Estimates, from a fitted model

ML-estimated electrical resistivity [μΩ cm]
Si₀.₉₅P₀.₀₅Mo₃, 24.8
CeCuSi₃, 59
WCuAsB, 85
Co0.9412Rh0.0818Sb, 54
VSiP, 88
Zr₂Ga₅, 33.4
Tb₂CoC₄, 126
LaRh3Co, 51
Tb4Ga6Ir7, 64
HfZrTaTiC4, 42.1
BaCl, 29.4
LaCr0.12V0.88Sb3, 105
AlSiPt, 25.4
Eu₀.₂Ho₀.₈B₆, 74
NdAl₀.₈₆Ni₁.₁₄, 86
BaP₂Pt₄, 89
Zr₃Ge, 125
Pr(Ti₃Ru)₄, 101
Fe₃B₀.₉Si₀.₁, 84
Y₂Si₃Ni, 58
LuSi₂Pd₃, 73
EuIr₅, 36.4
Zr₄.₈Ti₁.₂CuBi₂, 94
Hf₀.₉Zr₀.₁, 42.6